Predictions of a model fitted to DFT for materials that may not exist (not calculations):

Within ML-r2SCAN with HSE06 band edges, the interface between NbS and ZnO(000-1) (remark: this method failed a lab check) is found to have an E_c − E_F at the interface of 0.39 eV.